Surrogate-model predictions

At the ML-r²SCAN+rVV10 level, Pd₄Se(100) on top of BaSrTi₂O₆(100) [perovskite (110)] (remark: this method failed a lab check: work of separation) shows an ideal work of separation of 1.3 J m-2.
According to ML-r²SCAN+rVV10, Ta(110) on top of SrHg(110) has an ideal work of separation of 2.08 J m-2.
According to ML-r²SCAN+rVV10, MgIn₂S₄(100) on top of CdO(100) has an ideal work of separation of 0.55 J m-2.
At the ML-r²SCAN+rVV10 level, ZrGeO₄(001) on top of K₂PtCl₆(100) shows an ideal work of separation of 0.26 J m-2.
According to ML-r²SCAN+rVV10, Ti₂InN(0001) on top of CdP₂(100) (remark: this method failed a lab check: work of separation) has an ideal work of separation of 2.46 J m-2.
At the ML-r²SCAN+rVV10 level, ilmenite-type CaSnO₃(0001) on top of MoSe₂(0001) shows an ideal work of separation of 0.44 J m-2.
At the ML-r²SCAN+rVV10 level, Co₂MnSi(110) on top of TaAs(103) shows an ideal work of separation of 2.67 J m-2.
At the ML-r²SCAN+rVV10 level, YB₄(110) on top of LaAsTe(100) (remark: this method failed a lab check: work of separation) shows an ideal work of separation of 2.33 J m-2.
According to ML-r²SCAN+rVV10, P6/mmm LaCu2(10-11) on I41/amd TiO2(112) (remark: this method failed a lab check: work of separation) has an ideal work of separation of 1.32 J m-2.
According to ML-r²SCAN+rVV10, the Ti(0001)–OsB₂(110) interface (remark: this method has passed no lab check, and failed one on pairs that react) has an ideal work of separation of 5.48 J m-2.
At the ML-r²SCAN+rVV10 level, Mg₂Ge(111) on top of Bi₂Te₃(0001) shows an ideal work of separation of 0.66 J m-2.
According to ML-r²SCAN+rVV10, CaMoO₄(101) on top of AlGaN₂(110) [wurtzite (10-10)] has an ideal work of separation of 1.27 J m-2.
According to ML-r²SCAN+rVV10, Bi₄Se₃(0001) on top of LaCuO₂(112̄0) (remark: this method failed a lab check: work of separation) has an ideal work of separation of 0.47 J m-2.
At the ML-r²SCAN+rVV10 level, RuAl(111) on top of Ag(110) shows an ideal work of separation of 2.69 J m-2.
At the ML-r²SCAN+rVV10 level, YAg(111) on top of LiTl(110) shows an ideal work of separation of 1.63 J m-2.
At the ML-r²SCAN+rVV10 level, LaH₂(110) on top of RuSb₂(010) (remark: this method failed a lab check: work of separation) shows an ideal work of separation of 1.42 J m-2.
According to ML-r²SCAN+rVV10, Im-3m Mo(110) on I4/mcm Hf2Ge(101) has an ideal work of separation of 4.45 J m-2.
According to ML-r²SCAN+rVV10, PbSe(100) on top of KLaO₂(0001) has an ideal work of separation of 0.27 J m-2.
At the ML-r²SCAN+rVV10 level, As₂Te₃(100) on top of KAlF₄(102) shows an ideal work of separation of 0.17 J m-2.
According to ML-r²SCAN+rVV10, TlBr(100) on top of Cs₂TeBr₆(100) has an ideal work of separation of 0.2 J m-2.
At the ML-r²SCAN+rVV10 level, SrHg(100) on top of BaSb₂O₆(101̄2) (remark: this method failed a lab check: work of separation) shows an ideal work of separation of 2.66 J m-2.
According to ML-r²SCAN+rVV10, CsBr(110) on top of InVO₄(010) has an ideal work of separation of 0.49 J m-2.
At the ML-r²SCAN+rVV10 level, the Li(110)–ZrN(110) interface (remark: this method has passed no lab check, and failed one on pairs that react) shows an ideal work of separation of 2.3 J m-2.
At the ML-r²SCAN+rVV10 level, Pb(100) on top of TiAl(110) shows an ideal work of separation of 1.63 J m-2.